Rough figures, taken from calculations and perturbed at random.

Question: For the P-on-N substitutional defect at the interface of In$_{0.25}$Ga$_{0.75}$N on (0001)-oriented GaN (sheet concentration of 2.85×10¹⁴ atoms/cm²), what is the interfacial segregation energy relative to bulk In$_{0.25}$Ga$_{0.75}$N in approximate r²SCAN? Answer: -0.14 eV.
At the approximate r²SCAN level, the energy of an interstitial in Si away from the interface, relative to the main interface site for interstitial O at the Ge/Si(001) interface (sheet concentration of 1.69×10¹⁴ atoms/cm²) (remark: a nearly equal site gives another shift) is about 0.04 eV.
For a system consisting of Mo0.75W0.25S2 on MoTeSe, the approximate r2SCAN+rVV10 with HSE06 band edges electron barrier from the bottom layer into the top layer is -0.01 eV.
With the approximate HSE06 functional, the pair binding energy (> 0 is attractive) for neutral defects for a lithium–scandium defect pair (Li$_\text{Mg}$–Sc$_\text{Mg}$) in B1 MgO works out to 5.95 eV.
Note that the approximate HSE06 interfacial segregation energy relative to bulk In$_{0.5}$Ga$_{0.5}$P for Mg substituting for Al, Ga or In at the In$_{0.5}$Al$_{0.5}$P/In$_{0.5}$Ga$_{0.5}$P(001) interface (sheet concentration of 1.55×10¹⁴ atoms/cm²) is 0.1 eV.
When a bismuth–hydrogen defect pair (Bi$_\text{Si}$–H$_\text{i}$) in diamond cubic Si (Fd$\bar{3}$m, cubic) is treated with approximate HSE06, the pair binding energy (> 0 is attractive) for Fermi energy at the valence band edge is -0.1 eV.
In the case of diffusion of the P$_\text{Si}$-Va$_\text{Si}$ complex in 3C-CSi (F$\bar{4}$3m, cubic, net charge 0, unpaired electrons: 1), the energy of the highest-lying transition state in which the impurity atom moves from approximate HSE06 is about 4.9 eV.
Estimated Schottky barrier to the valence band for C2/m CuAl(001) on P4/nmm CaHCl(001) (remark: this method failed a lab check: a barrier's change between two metals on one substrate) (approximate r2SCAN+rVV10 with HSE06 band edges): 3.59 eV.
Note that the approximate HSE06 energy barrier for three-dimensional migration for potassium hopping between interstitial positions in bixbyite O$_{3}$Y$_{2}$ (Ia$\bar{3}$, cubic, singly positive) is about 1.3 eV.
Result for the MoSi$_{2}$N$_{4}$/BiClTe vdW heterojunction (remark: this method failed a lab check: barrier for holes), approximate r2SCAN+rVV10 with HSE06 band edges level, hole barrier from the bottom layer into the top layer: about 0.04 eV.
Within approximate r2SCAN+rVV10, the work of interfacial separation for an As(0001)/AgGaS$_{2}$(110) stack (remark: this method failed a lab check: work of separation) comes to about 0.19 J m-2.
